A fitted model's guesses for possibly hypothetical materials:

When BaY2O8 (space group Immm) is calculated with ML-DFT (r2SCAN), the mean longitudinal polar phonon is 43.9 meV. When orthorhombic BeCa4Si3O11 (space group Fddd, #70) is calculated with ML-DFT (r2SCAN), the mean longitudinal polar phonon is 62.6 meV.